Values estimated by a neural network for possibly hypothetical materials:

La-Rh-Pd compound La$_{5}$RhPd$_{2}$ (space group Pbam, no. 55) by ML-r2SCAN -> absorption of a small sphere in water (700 to 1350 nm) 5.49 μm²/μm³